Approximate values from a learned model for materials that may not exist.

ML-r2SCAN+rVV10 gives Rb6AlP3 (P21/m) a cell volume per atom of 32.9 Å3/atom. ML-r²SCAN gives RuCoMg4 (I4/mcm) a cell volume per atom of 17.1 Å3/atom.